These calculated values have been blurred a little, so none is exact

| Compound | Case | Method | Remark | Result |
|---|---|---|---|---|
| rhombohedral LaAlO₃ | Mg substitutional on Al complexed with a vacancy on the La sublattice (Mg_Al–V_La) | approximate hybrid DFT (HSE06) | the host may rearrange around Mg_Al–v_La(0) | association energy (neutral pair from neutral constituents, > 0 is attractive) 1.21 eV |
| baddeleyite-type HfO₂ | Y substitutional on Hf complexed with interstitial Li (Y_Hf–Liᵢ) | approximate hybrid DFT (HSE06) | - | association energy (Y_Hf′ + Liᵢ• -> (Y_Hf–Liᵢ)×, > 0 is attractive) 0.1 eV |